Estimates from a network trained on simulations for possibly hypothetical materials (not calculations)

- Ti (0001)/zabuyelite-type Li₂CO₃ (001): ML-r²SCAN+rVV10 with HSE06 band edges n-type barrier height 2.30 eV
- W (110)/Li-terminated γ-LiAlO2-type LiAlO₂ (101): ML-r²SCAN+rVV10 with HSE06 band edges n-type barrier height 2.01 eV
- Ag (001)/wolframite-type InTaO₄ (1̄11): ML-r²SCAN+rVV10 with HSE06 band edges n-type barrier height 2.05 eV
- Pb (111)/spinel-type MgGa₂O₄ (001): ML-r²SCAN+rVV10 with HSE06 band edges n-type barrier height 1.31 eV
- Al (001)/β-YF3-type YF₃ (010): ML-r²SCAN+rVV10 with HSE06 band edges n-type barrier height 3.25 eV
- CuPd(110) on NaTaO3(120) (orthorhombic perovskite structure): ML-r²SCAN+rVV10 with HSE06 band edges n-type barrier height 0.52 eV
- Pt(111) on YTaO4(−111) (M′-fergusonite structure): ML-r²SCAN+rVV10 with HSE06 band edges n-type barrier height 2.65 eV
- Nb (110)/C (110) (diamond type): ML-r²SCAN+rVV10 with HSE06 band edges n-type barrier height 4.21 eV